Neural-network predictions for known or invented materials (not calculations):

According to ML-r²SCAN+rVV10 shifted to the HSE06 gap, (O₂)Sb(Cl₂)F₆ (P1̄) has a birefringence at 589 nm of 0.8.
According to ML-r²SCAN+U shifted to the HSE06 gap, BeAlCrFe3O8 (P1) has a birefringence at 589 nm of 0.18.
According to ML-r²SCAN shifted to the HSE06 gap, Ca₃Mg₁₆TeS₁₈ (C2/c) has a birefringence at 589 nm of 0.006.
At the ML-r²SCAN shifted to the HSE06 gap level, Sr₂CoF₈ (P1̄) shows a birefringence at 589 nm of 0.10.
At the ML-r²SCAN+U shifted to the HSE06 gap level, Ba₂TiOF₆ (P4/mcc) shows a birefringence at 589 nm of 0.14.
At the ML-r²SCAN shifted to the HSE06 gap level, Cs₃K₉Os₄Pt₂O₁₈ (C2/m) shows a birefringence at 589 nm of 0.4.
According to ML-r²SCAN shifted to the HSE06 gap with spin–orbit coupling, Ca₃BiBr₃ (Pm3̄m) has a birefringence at 589 nm of 0.04.
According to ML-r²SCAN shifted to the HSE06 gap, SrAuSeO₆ (P312) has a birefringence at 589 nm of 0.8.
At the ML-r²SCAN+rVV10 shifted to the HSE06 gap level, Cs₂Ni₂CoS₄ (Fmmm) shows a birefringence at 589 nm of 0.4.
According to ML-r²SCAN+U shifted to the HSE06 gap, Cu2PdF8 (P21/c) has a birefringence at 589 nm of 0.22.
At the ML-r²SCAN+rVV10 shifted to the HSE06 gap level, Na₂InGaCl₆ (R3̄) shows a birefringence at 589 nm of 0.014.
At the ML-r²SCAN+rVV10 shifted to the HSE06 gap level, K₂LaScTe₄ (P2/m) shows a birefringence at 589 nm of 0.4.